At the ML-HSE06 hybrid DFT level, As2BaSe4 [P2_12_12, #18] shows a predicted electronic band gap of 1.67 eV.

According to ML-HSE06 hybrid DFT, B14H14IN [P-1, #2] has a predicted electronic band gap of 4.64 eV.

According to ML-HSE06 hybrid DFT, AgIn3Te12Zn7 [P1, #1] has a predicted electronic band gap of 1.66 eV.

At the ML-GW (G₀W₀@r2SCAN) level, Ba3RaSb8F48 [P-1] shows a predicted electronic band gap of 9.72 eV.

According to ML-HSEsol, As4CoNiScTe3Zr [R3m, #160] has a predicted electronic band gap of 0.00 eV.

At the ML-HSE06 hybrid DFT level, Be7O8Zn [F-43m, #216] shows a predicted electronic band gap of 7.09 eV.

At the ML-HSE06 hybrid DFT level, C8H13PO5S [Cmc2_1, #36] shows a predicted electronic band gap of 5.33 eV.

At the ML-HSE06 hybrid DFT level, NbTe3Zr [C2/m, #12] shows a predicted electronic band gap of 0.00 eV.

At the ML-G0W0 with spin-orbit coupling level, BO4PbSb [P-1, #2] shows a predicted electronic band gap of 4.16 eV.

At the ML-HSE06 hybrid DFT level, AuCa3Ni2Sn4 [C2/m, #12] shows a predicted electronic band gap of 0.00 eV.

At the ML-HSE06 hybrid DFT level, MnO48W7Y16 [P1, #1] shows a predicted electronic band gap of 2.08 eV.

According to ML-HSE06 hybrid DFT, WFe3Ru12 [P4/mmm] has a predicted electronic band gap of 0.00 eV.

According to ML-HSE06 hybrid DFT, IrLiS2 [P-3m1, #164] has a predicted electronic band gap of 2.13 eV.

At the ML-HSE06 hybrid DFT level, As3B4Mg4Nb3O25 [P2_1/c, #14] shows a predicted electronic band gap of 4.70 eV.

According to ML-HSE06 hybrid DFT, ordered K0.75Rb0.25HgSb0.75P0.25 [P-31m, #162] has a predicted electronic band gap of 0.36 eV.

At the ML-HSE06 hybrid DFT level, Cl6LaPbRb [P-31c, #163] shows a predicted electronic band gap of 5.64 eV.

At the ML-HSE06 hybrid DFT level, Pd4SbSc [C2/m, #12] shows a predicted electronic band gap of 0.00 eV.

At the ML-HSE06 hybrid DFT level, Ba4NiO12Os2 [R-3m, #166] shows a predicted electronic band gap of 0.90 eV.

According to ML-HSE06 hybrid DFT, BiLuS6Se6Sn10 [P6_3/mmc, #194] has a predicted electronic band gap of 0.35 eV.

At the ML-HSE06 hybrid DFT level, HfO8SrV2 [P2_1, #4] shows a predicted electronic band gap of 4.58 eV.

According to ML-HSE06 hybrid DFT, AgBiCsRb [P2_1/m, #11] has a predicted electronic band gap of 1.41 eV.

At the ML-DD-r2SCANH with spin-orbit coupling level, tellurium(VI) oxide (TeO3) [Fd-3m, #227] shows a predicted electronic band gap of 3.80 eV.

According to ML-HSE06 hybrid DFT, Li4MnBr6F [F-43m] has a predicted electronic band gap of 0.04 eV.

At the ML-HSE06 hybrid DFT level, AsCu3Ge2S4 [Cm, #8] shows a predicted electronic band gap of 0.82 eV.